ML-HSE06 gives CdHgSe2(101) in C2/c, No. 15 (from the bulk band edges) an ionization energy of 6.0 eV.
ML-HSE06 gives TiSi2N4(01-18) in R-3m, No. 166 (from the bulk band edges) an ionization energy of 6.2 eV.
ML-r²SCAN predicts that BaPr2ZnS5(211) in I4/mcm, No. 140 (from the bulk band edges) (remark: 4f levels left out) has an ionization energy of 5.4 eV.
ML-HSE06 gives Cs3Nb2Br9(10-10) in P6_3/mmc, No. 194 (from the bulk band edges) an ionization energy of 4.6 eV.